Estimates from a network trained on simulations for possibly hypothetical materials

With ML-r2SCAN+rVV10 with HSE06 band edges, we obtain for an O atom occupying a Cl lattice site in TiSe2Cl2 (space group P-1, triclinic) (optimal growth conditions for forming the defect) (remark: further charges may be stable) a formation energy with Fermi level at valence band top (charge -1) of 2.35 eV.